Machine-learning estimates, not calculations

ML-predicted r2SCAN+rVV10 gives Rb2Se(111) with a NiTe2(0001) overlayer (remark: this method failed a lab check: work of separation) a work of interfacial separation of 0.24 J/m².

ML-predicted r2SCAN+rVV10 gives CrB(021) with a Pd2B(101) overlayer a work of interfacial separation of 4.6 J/m².

ML-predicted r2SCAN+rVV10 gives Ce(001) deposited on anatase-type TiO2(101) (remark: this method failed a lab check: a work of adhesion's change between two substrates) a work of separation (WoS) of 2.36 J/m².

ML-predicted r2SCAN+rVV10 gives InAs(110) with a CuInTe2(103) overlayer a work of interfacial separation of 0.67 J/m².